These calculated values have been blurred a little, so none is exact

{"compound": "orthorhombic yttrium(III) fluoride", "system": "interstitial platinum (Pt_i) diffusion, 2+ charge state", "method": "approximate HSE06", "migration barrier (along [0 1 0]) [eV]": 1.38}
{"compound": "MoS2", "space_group": "P63/mmc", "system": "vanadium migration by the interstitial mechanism, bulk 2H, charge +2, unpaired electrons: 3", "method": "approximate HSE06", "remark": "r2SCAN's barrier changed by -0.14 eV from the smaller supercell to the larger, so it may not be converged in the cell's size", "migration barrier (within the (0 0 1) plane) [eV]": 1.07}
{"compound": "wurtzite GaN", "space_group": "P63mc", "system": "As on N's site next to Ca on Ga's site", "method": "approximate HSE06", "remark": "As_N–Ca_Ga can rearrange into a lower defect", "binding energy (positive if they attract) (As_N(0) + Ca_Ga(0) → As_N–Ca_Ga(0)) [eV]": 0.18}
{"compound": "monoclinic HfO2", "space_group": "P21/c", "system": "S on O's site next to Si on Hf's site", "method": "approximate HSE06", "remark": "a level of S_O–Si_Hf may be missing", "binding energy (positive if they attract) (S_O(0) + Si_Hf(0) → S_O–Si_Hf(0)) [eV]": 1.91}
{"compound": "zinc-blende ZnS", "system": "zinc-vacancy-assisted migration of zinc-site copper, 3- charge state", "method": "approximate HSE06", "remark": "The guest and the vacancy have formal charges of one sign, so they may repel, and be kept together only by the definition", "migration barrier (in all three dimensions) [eV]": 1.54}
{"compound": "monoclinic zirconium(IV) oxide", "space_group": "P2_1/c, No. 14", "system": "zirconium-site germanium neighboring oxygen-site nitrogen", "method": "approximate HSE06", "transition level above valence band (+3/+1) [eV]": 2.14}
{"compound": "monoclinic gallium sesquioxide", "system": "oxygen-site nitrogen neighboring gallium-site titanium", "method": "approximate HSE06", "remark": "N_O–Ti_Ga(+5) may not be converged; N_O–Ti_Ga(+4) may not be converged; the host may rearrange around N_O–Ti_Ga(+5)", "transition level above valence band (+5/+4) [eV]": 0.63}
{"compound": "4H-carborundum", "system": "silicon-site boron neighboring silicon-site beryllium", "method": "approximate HSE06", "binding energy (positive if they attract) (B_Si(-1) + Be_Si(0) → B_Si–Be_Si(-1)) [eV]": 1.03}
{"compound": "θ-aluminum(III) oxide", "system": "interstitial molybdenum (Mo_i) diffusion, 2+ charge state, unpaired electrons: 2", "method": "approximate r²SCAN", "migration barrier (along [0 1 0]) [eV]": 1.05}
{"compound": "ZrSiO4", "space_group": "I41/amd", "system": "La on Zr's site next to La on Zr's site", "method": "approximate HSE06", "binding energy (positive if they attract) (between neutral defects) [eV]": -0.32}
{"compound": "SrTiO3", "space_group": "I4/mcm", "system": "S migration by the interstitial mechanism, tetragonal, charge +2", "method": "approximate r²SCAN", "migration barrier (in all three dimensions) [eV]": 0.8}
{"compound": "zinc-blende gallium monoarsenide", "system": "arsenic-site silicon neighboring a gallium vacancy", "method": "approximate HSE06", "remark": "Si_As–v_Ga(0) can rearrange into a lower defect; Si_As–v_Ga can rearrange into a lower defect; v_Ga can rearrange into a lower defect", "binding energy (positive if they attract) (Fermi level at the valence band's top) [eV]": 1.3}
{"compound": "wurtzite beryllium monoxide", "system": "beryllium-site boron neighboring an oxygen vacancy", "method": "approximate HSE06", "remark": "B_Be–v_O(-5) can rearrange into a lower defect; B_Be–v_O(-5) is lower with its parts further apart; some electrons of B_Be–v_O(-5) may be the host's own; B_Be–v_O(-5) may not be converged; B_Be–v_O can rearrange into a lower defect", "binding energy (positive if they attract) (B_Be(-3) + v_O(-2) → B_Be–v_O(-5)) [eV]": 0.67}
{"compound": "InGaZnO4", "space_group": "P2/m", "system": "Ga on Zn's site next to W on In's site, an ordered alloy", "method": "approximate HSE06", "transition level above valence band (+3/+2) [eV]": 2.25}
{"compound": "zinc-blende boron nitride", "system": "boron-site carbon neighboring nitrogen-site oxygen", "method": "approximate HSE06", "remark": "C_B–O_N(-3) has rearranged away from the named sites; some electrons of C_B–O_N(-3) may be the host's own", "transition level above valence band (-1/-3) [eV]": 5.59}
{"compound": "rhombohedral lanthanum aluminium oxide", "space_group": "R-3c, No. 167", "system": "lanthanum vacancy neighboring an oxygen vacancy", "method": "approximate HSE06", "transition level above valence band (0/-1) [eV]": 0.18}
{"compound": "α-quartz SiO2", "space_group": "P3221", "system": "Ge on Si's site next to P on Si's site", "method": "approximate HSE06", "remark": "the host may rearrange around Ge_Si–P_Si(-1)", "transition level above valence band (+1/-1) [eV]": 5.85}
{"compound": "InP", "space_group": "F-43m", "system": "Ru migration by the interstitial mechanism, zinc-blende, charge +1, unpaired electrons: 3", "method": "approximate r²SCAN", "remark": "The search reached its limit of time before it had tried every likely hop, so a lower path is likelier than usual", "migration barrier (in all three dimensions) [eV]": 0.51}
{"compound": "hcp elemental ruthenium", "system": "ruthenium-vacancy-assisted migration of ruthenium-site zirconium", "method": "approximate r²SCAN", "migration barrier (in all three dimensions) [eV]": 2.43}
{"compound": "diamond-cubic Ge", "space_group": "Fd-3m", "system": "N on Ge's site next to interstitial H", "method": "approximate HSE06", "remark": "N_Ge–H_i(-1) may not be converged", "binding energy (positive if they attract) (N_Ge(0) + H_i(-1) → N_Ge–H_i(-1)) [eV]": 2.6}
{"compound": "β-Si3N4", "space_group": "P63/m", "system": "Al on Si's site next to C on N's site", "method": "approximate HSE06", "transition level above valence band (-1/-2) [eV]": 2.89}
{"compound": "zinc-blende Si0.5Ge0.5", "system": "interstitial fluorine atom neighboring an interstitial oxygen atom, ordered alloy phase", "method": "approximate HSE06", "remark": "F_i can rearrange into a lower defect", "binding energy (positive if they attract) (between neutral defects) [eV]": 0.67}
{"compound": "zinc-blende gallium monophosphide", "system": "gallium-site cadmium neighboring phosphorus-site nitrogen", "method": "approximate HSE06", "binding energy (positive if they attract) (between neutral defects) [eV]": 0.51}
{"compound": "wurtzite AlN", "space_group": "P63mc", "system": "S on N's site next to Sc on Al's site", "method": "approximate HSE06", "binding energy (positive if they attract) (Fermi level at mid-gap) [eV]": 0.6}